Machine-learning estimates for known or invented materials (not first-principles results):

W2Mo2Tl2O13 (space group P-1) | ML-HSEsol | predicted band gap: 3.64 eV
C6Cl5BrN2 (space group P2_1/c) | ML-HSE | predicted band gap: 3.98 eV
ZnLa2BaSe5 (space group P2_1/c) | ML-HSE | predicted band gap: 2.10 eV
Li2HgBr4 (space group I-42m) | ML-HSE | predicted band gap: 3.62 eV
Sr4TeS3 (space group R-3m) | ML-HSE | predicted band gap: 2.20 eV
SnCrKO4 (space group Pm) | ML-HSE | predicted band gap: 4.08 eV
P9H9As3O2 (space group P-1) | ML-HSE | predicted band gap: 2.65 eV
MgGe3Se6 (space group I4/mcm) | ML-GW (G₀W₀@r2SCAN) | predicted band gap: 1.40 eV
Au2Mg2Sb (space group P4/mbm) | ML-HSE | predicted band gap: 0.00 eV
VZnNaF6 (space group P-31c) | ML-HSE | predicted band gap: 3.67 eV
Sc2Cs3VO6 (space group P6_3/mcm) | ML-HSE | predicted band gap: 2.54 eV
CdZnGa4S8 (space group P-4) | ML-HSE | predicted band gap: 3.33 eV